Estimates, from a fitted model

For each compound: ML-estimated Debye temperature [K]; ML-estimated volume per atom [Å³]; ML-estimated melting point [K]
B$_2$Pb$_6$SeO$_{12}$, 205 15.88 1027
ZnAgSb, 190 20.9 844
NbRhBi, 213 19.90 1482
La2Co9Ge (P6/mmm), 298 14.81 1474
NbB$_2$Rh$_2$, 400 11.18 1973
cubic AlNbTaTi (Im$\bar{3}$m, No. 229), 291 17.26 1887
EuGaS7Tb3, 276 22.1 1654
Ni$_3$HgPt$_3$Se$_7$, 202 18.65 1132
YbNi3.97Si0.03Mg, 326 14.00 1446
SrSn$_2$Ge$_4$, 232 24.0 769
Pd$_{0.0528}$Fe$_{2.5872}$GeTe$_2$, 218 18.95 1094
Ta$_{0.8}$W$_{0.2}$Se$_2$, 202 21.5 1593
As2LaY2, 256 26.3 2152
orthorhombic Zr$_2$Zn (Pnnm, No. 58), 311 20.3 1448
BaPtAs, 203 25.6 1590
SiFePt, 295 13.31 1354